Estimated by a model fitted to DFT

estimated HSE06 gives the arsenic–selenium complex (As_Hf–Se_O) in hafnon (HfSiO4) an Eb (neutral defects, > 0 is attractive) of 1.27 eV.